# Properties predicted by machine learning for possibly hypothetical materials (not calculations)

Ca6Bi2AsP in P21/c, La on Ca's site by ML-r2SCAN+rVV10 with HSE06 band edges (remark: further charges may be stable) => transition level above valence band (+1/0) 1.37 eV
rhombohedral Ba₂Mg(BO₃)₂ in #166, point defect Ti_Ba by ML-HSE06 (remark: further charges may be stable) => transition level above valence band (+1/0) 3.21 eV
tetragonal Hf₂RuPdBi₂ in #122, point defect O_Bi by ML-r2SCAN with HSE06 band edges (remark: further charges may be stable) => transition level above valence band (+1/0) 0.11 eV
tetragonal Zr₃GeO₈ in #121, point defect Cl_O by ML-HSE06 (remark: further charges may be stable) => transition level above valence band (+1/0) 5.03 eV